Estimates for ideal, clean interfaces

Task: estimate the ML-estimated r2SCAN+rVV10 result for P4/mmm BaNb7O9(001) on Pm-3m TbHg(100).
Answer: work per unit area to separate the interface into two free surfaces 2.2 J m-2

Q: What does ML-estimated r2SCAN+rVV10 give for a film of orthorhombic PdGe(011) on tetragonal HfH2(101)?
A: The work per unit area to separate the interface into two free surfaces is 2.2 J m-2.

Task: estimate the ML-estimated r2SCAN+rVV10 result for P63/mmc Ta3AlC2(0001) on Pm-3m Ni3Si(111).
Answer: work per unit area to separate the interface into two free surfaces 5.2 J m-2

Q: What does ML-estimated r2SCAN+rVV10 give for a film of β′-TaRu(110) on α-V2C(010)?
A: The work per unit area to separate the interface into two free surfaces is 5.1 J m-2.

Q: What does ML-estimated r2SCAN+rVV10 give for a film of tetragonal Nb5Se4(100) on CsCl-type TbZn(110)?
A: The work per unit area to separate the interface into two free surfaces is 1.6 J m-2.

Task: estimate the ML-estimated r2SCAN+rVV10 result for a film of α-V2C(010) on β′-TaRu(101).
Answer: work per unit area to separate the interface into two free surfaces 4.6 J m-2

Task: estimate the ML-estimated r2SCAN+rVV10 result for a film of hexagonal Ru(10-11) on trigonal BaMg2Bi2(10-11) (remark: this method failed a lab check: work of separation).
Answer: work per unit area to separate the interface into two free surfaces 1.9 J m-2

Task: estimate the ML-estimated r2SCAN+rVV10 result for P63/mcm Zr5Al3C(10-10) on I4/mmm Gd2BiO2(001).
Answer: work per unit area to separate the interface into two free surfaces 2.5 J m-2

Q: What does ML-estimated r2SCAN+rVV10 give for a film of cubic Laves phase PrPt2(110) on tetragonal AlInP2(001) [zincblende (100)] (remark: this method failed a lab check: work of separation)?
A: The work per unit area to separate the interface into two free surfaces is 2.3 J m-2.

Task: estimate the ML-estimated r2SCAN+rVV10 result for Pm-3m PrCd(110) on P-6m2 MoC(11-20).
Answer: work per unit area to separate the interface into two free surfaces 2.9 J m-2

Task: estimate the ML-estimated r2SCAN+rVV10 result for a film of 1T-PdTe2(0001) on cubic FeNi3(110).
Answer: work per unit area to separate the interface into two free surfaces 2.6 J m-2

Q: What does ML-estimated r2SCAN+rVV10 give for a film of cubic ScF3(110) on trigonal La2O3(01-11)?
A: The work per unit area to separate the interface into two free surfaces is 1.2 J m-2.

Task: estimate the ML-estimated r2SCAN+rVV10 result for a film of hexagonal Mg(0001) on tetragonal Zr2Si(101).
Answer: work per unit area to separate the interface into two free surfaces 1.9 J m-2

Q: What does ML-estimated r2SCAN+rVV10 give for a film of tetragonal W2B(001) on hexagonal Nb2GaC(0001)?
A: The work per unit area to separate the interface into two free surfaces is 5.9 J m-2.

Q: What does ML-estimated r2SCAN+rVV10 give for a film of cubic ZrIr3(100) on cubic Na2S(111) (remark: this method failed a lab check: work of separation)?
A: The work per unit area to separate the interface into two free surfaces is 0.8 J m-2.

Task: estimate the ML-estimated r2SCAN+rVV10 result for a film of bcc Ta(110) on orthorhombic BaCl2(001) (remark: this method failed a lab check: work of separation).
Answer: work per unit area to separate the interface into two free surfaces 0.7 J m-2